Neural-network predictions for materials that may not exist (not first-principles results):

Sc3Mn4Sn3Ge6Ir2 (P3m1) by ML-r²SCAN -> transverse elastic wave velocity v_t 2.52 km/s